Estimates, from a fitted model

For each compound: ML-estimated point of fusion [kelvins]; ML-estimated volume per atom V₀ [Å³ per atom]; ML-estimated Debye temperature [K]
Zr11P10: 2518, 18.17, 428
SrCu: 877, 31.3, 173
GeClN: 878, 19.30, 299
Ce2Ni2Pb: 1271, 22.1, 193
ZrTcBr4Cl4: 604, 29.0, 139
RbPbBr2Cl: 712, 34.6, 130
NaTiNSe: 1435, 17.09, 333
Rb2OsO3: 1160, 18.51, 223
Hg5Si6: 666, 21.3, 182
Ga5LaMgO10: 1828, 11.77, 478
cubic K0.07Cs0.93Cl (Fm-3m): 903, 38.9, 148
Mg3Sb: 1065, 23.8, 303
hexagonal Nb5Pt3 (P63/mcm): 2232, 16.76, 297
cubic KB5.42Ga0.25 (Pm-3m): 2052, 11.12, 818
Ir2CoSb: 1602, 14.61, 273
Ta2Zn4O9: 1694, 11.49, 390
Li2CuIn: 919, 16.00, 284
Ir2O: 1857, 12.60, 301
NaCuBr3: 622, 26.5, 140
K2Se4Sn3: 891, 30.8, 167
WI4O: 650, 31.8, 123
Cs3HoBr6: 1088, 42.0, 118
LaCd3I9: 745, 38.7, 122
B19H5O31 (C2/c): 800, 8.99, 648